Ca₅Zn₃ (space group Cmmm); ML-r2SCAN; interband part of Im ε(ω) at a photon energy of 0.5 eV: 70